Estimates, from a fitted model

Columns: ML-estimated bandgap [eV]; ML-estimated Debye θ [K]; ML-estimated high-frequency dielectric constant; ML-estimated nanoindentation hardness [GPa]; ML-estimated formation enthalpy [eV/at.]
Bi2Se1.13S1.87 0.52 188 17.5 1.15 -0.31
CuCd2GaSe4 1.37 216 6.9 1.90 -0.62
WO2.8F0.2 3.25 365 5.0 7.3 -2.2
GeS0.1Se0.9 1.21 225 13.4 1.32 -0.28
AlPt2PbF9 3.01 248 2.84 3.62 -2.2
Cs1.9K0.1Se 3.12 116 3.76 0.459 -1.3
NdHSeO5 4.86 354 3.28 3.52 -2.0
In0.05Ag0.95C4N3 3.91 161 2.93 1.65 0.52